These calculated values have been blurred a little, so none is exact.

System: a Ta_{Sn}-V_{O} pair in rutile SnO₂ (P4₂/mnm, #136); functional: approximate HSE06; trap level E_t − E_v (3+/+): 2.30 eV.
For reference, the approximate r2SCAN trap level E_t − E_v (2+/+) for a N_{O}-V_{O} pair in cubic Y₂O₃ (Ia3̄, #206) is 1.46 eV.
The trap level E_t − E_v (2+/0) for a F_{O}-P_{Si} pair in HfSiO₄ (I4₁/amd, #141), according to approximate HSE06, is 3.64 eV.
This section concerns a V_{N}-Hᵢ pair in AlN (remark: at or just beyond a band edge in HSE06), whose trap level E_t − E_v (2−/3−) in approximate r2SCAN is about 5.5 eV.
Applied to Hf on Al's site next to Y on Al's site in wurtzite AlN (P63mc), approximate r2SCAN gives the trap level E_t − E_v (+/0) as about 4.0 eV.
Within approximate r2SCAN, the trap level E_t − E_v (0/2−) for a Si_{La}-Si_{La} pair in hexagonal La₂O₃ (P3̄m1, #164) (remark: the host may rearrange around Si_La–Si_La(-2)) comes to about 3.89 eV.
Within approximate PBE0, the trap level E_t − E_v (+/0) for a S_{O}-Ta_{Hf} pair in monoclinic HfO₂ (P2₁/c, #14) (remark: a level of S_O–Ta_Hf may be missing) comes to 4.55 eV.
What does approximate HSE06 give for the trap level E_t − E_v (0/−) of a Hf_{Al}-Ti_{Al} pair in AlN? 5.14 eV.
As for an As_{Si}-S_{Si} pair in Si, the trap level E_t − E_v (+/0) with approximate HSE06 comes out at 1.14 eV.
Evaluating the trap level E_t − E_v (−/2−) for a Ga_{Hf}-W_{Hf} pair in HfZrO₄ (Pc, #7, chemically ordered alloy) (remark: a level of Ga_Hf–W_Hf may be missing) with approximate PBE0 gives 4.56 eV.
In this work, the trap level E_t − E_v (2−/3−) for a Ta_{Hf}-Hᵢ pair in HfZrO₄ (Pc, #7, chemically ordered alloy) (remark: some electrons of Ta_Hf–H_i(-3) may be the host's own) at the approximate PBE0 level is 5.13 eV.
According to approximate PBE0, the trap level E_t − E_v (7+/5+) for an Al_{Hf}-S_{O} pair in monoclinic HfO₂ (remark: Al_Hf–S_O(+7) has rearranged away from the named sites; the host may rearrange around Al_Hf–S_O(+7); Al_Hf–S_O(+7) may not be converged; the host may rearrange around Al_Hf–S_O(+5); Al_Hf–S_O(+5) may not be converged; a level of Al_Hf–S_O may be missing) equals about 0.9 eV.
For Al on Hf's site next to Si on Hf's site in HfZrO4 (Pc, an ordered alloy) (remark: the host may rearrange around Al_Hf–Si_Hf(+1); the host may rearrange around Al_Hf–Si_Hf(+2)), we find the approximate PBE0 trap level E_t − E_v (2+/+) to be about 0.9 eV.
The entry for a Ti_{Hf}-V_{O} pair in polar orthorhombic HfO₂ (Pca2₁, #29) records the approximate PBE0 trap level E_t − E_v (2+/+) as about 4.10 eV.
This section concerns a C_{Al}-Zr_{Al} pair in α-Al₂O₃ (R3̄c, #167) (remark: C_Al–Zr_Al(-2) has rearranged away from the named sites; the host may rearrange around C_Al–Zr_Al(-2); C_Al–Zr_Al(-3) has rearranged away from the named sites; the host may rearrange around C_Al–Zr_Al(-3)), whose trap level E_t − E_v (2−/3−) in approximate r2SCAN is about 4.7 eV.
For a F_{O}-N_{O} pair in InGaZnO₄ (P2/m, #10, chemically ordered alloy) (remark: F_O–N_O(+4) may not be converged), the trap level E_t − E_v (4+/3+) at the approximate r2SCAN level of theory is -0.61 eV.
Here the trap level E_t − E_v (+/−) for a Cu_{Ga}-V_{As} pair in GaAs is given by approximate HSE06 as 0.68 eV.
